Estimates for ideal, clean interfaces

the Ir₄Si₅(001)/TiN(100) interface was studied in estimated r2SCAN+rVV10, where its separation work equals 2.1 J/m².

Within estimated r2SCAN+rVV10, the ErSb(100)/PbSe(100) interface (remark: this method failed a lab check: work of separation) is found to have a separation work of 1.1 J/m².